Machine-learning estimates for real and hypothetical materials (not first-principles results).

We ran ML-r2SCAN on monoclinic KAg$_{4}$PSe$_{5}$ (C2) and found that its static permittivity is 11.8. We ran ML-r²SCAN and r²SCAN+rVV10 on monoclinic InAl$_{2}$Sb$_{3}$ (Cc) and found that its static permittivity is 12.8. We ran ML-r²SCAN+U and HSE06 on orthorhombic KGaH$_{4}$ (Pnma) and found that its static permittivity is 7.0. We ran ML-r2SCAN on rhombohedral AlO(OH) (R3m) and found that its static permittivity is 7.4. When monoclinic Na$_{2}$IrO$_{3}$ (C2) is calculated with ML-r2SCAN, the static permittivity is 13.0. When hexagonal Ba$_{4}$Ca$_{3}$MnS$_{9}$ (P6$_{3}$/mmc) is calculated with ML-r²SCAN and HSE06, the static permittivity is 14.0. When orthorhombic ordered Cd$_{0.5}$Zn$_{0.5}$S (Pmc2$_{1}$) is calculated with ML-r²SCAN+rVV10 and HSE06, the static permittivity is 8.4. We ran ML-r2SCAN on orthorhombic K$_{2}$PbO$_{3}$ (Cmc2$_{1}$) and found that its static permittivity is 8.9. When monoclinic Hg$_{4}$As$_{6}$O$_{11}$ (C2/c) is calculated with ML-HSE06, the static permittivity is 9.5. We ran ML-r2SCAN on monoclinic Al$_{6}$SnO$_{11}$ (C2/m) and found that its static permittivity is 8.2. When Sr3Co2O5Cl2 (P1) is calculated with ML-r²SCAN+U and HSE06, the static permittivity is 18.0. We ran ML-r2SCAN on monoclinic C$_{6}$H$_{9}$KO$_{8}$ (P2$_{1}$) and found that its static permittivity is 4.46.